ML-r²SCAN predicts that Co2YO4 (P2) (300 K) has a lattice thermal conductivity in 100 nm grains of 4.0 W/(m K). ML-r²SCAN predicts that CdSiN2 (Pna2_1) (300 K) has a lattice thermal conductivity in 100 nm grains of 7 W/(m K). ML-r²SCAN predicts that YPtSbO6 (P312) (at 300 K) has a lattice thermal conductivity in 100 nm grains of 9 W/(m K). ML-r2SCAN+U gives CrHfY2O6 (P2_1/c) (300 K) a lattice thermal conductivity in 100 nm grains of 2.8 W/(m K). ML-r2SCAN+rVV10 predicts that YSbSe3 (P2_1/m) (300 K) has a lattice thermal conductivity in 100 nm grains of 2.0 W/(m K). ML-r²SCAN gives La3B5HfO14 (P321) (300 K) a lattice thermal conductivity in 100 nm grains of 1.9 W/(m K). ML-r2SCAN+U predicts that Sn7MnMgCl9F9 (I-4m2) (300 K) has a lattice thermal conductivity in 100 nm grains of 0.6 W/(m K). ML-r²SCAN gives LaSrON (R3m) (300 K) a lattice thermal conductivity in 100 nm grains of 4.1 W/(m K). ML-r2SCAN+U gives Li14Mn2O9 (P-3) (at 300 K) a lattice thermal conductivity in 100 nm grains of 4.0 W/(m K). ML-r2SCAN+U+rVV10 predicts that Al2Cs3Br9 (P6_3/mmc) (300 K) has a lattice thermal conductivity in 100 nm grains of 0.36 W/(m K). ML-r²SCAN predicts that In2BaP2 (P2_1/c) (300 K) has a lattice thermal conductivity in 100 nm grains of 1.7 W/(m K). ML-r2SCAN+rVV10 predicts that SnBiBTe4 (P2_1) (300 K) has a lattice thermal conductivity in 100 nm grains of 0.6 W/(m K). ML-r²SCAN predicts that Nb3GdO9 (C2/m) (300 K) has a lattice thermal conductivity in 100 nm grains of 2.8 W/(m K). ML-r²SCAN gives Pa2LiK3Se6 (C2/m) (300 K) a lattice thermal conductivity in 100 nm grains of 1.2 W/(m K). ML-r2SCAN+rVV10 predicts that C10H6F4O4 (P2_1/c) (300 K) has a lattice thermal conductivity in 100 nm grains of 1.4 W/(m K). ML-r²SCAN predicts that GaScLi2O4 (P-3m1) (300 K) has a lattice thermal conductivity in 100 nm grains of 7 W/(m K).